Estimates for ideal, clean interfaces

{"compound": "B2O3(01−11) (trigonal boria type) covered by Ti(0001)", "method": "ML-predicted r2SCAN+rVV10", "remark": "this method failed a lab check: a work of adhesion's change between two substrates", "interface separation energy [J/m2]": 1.38}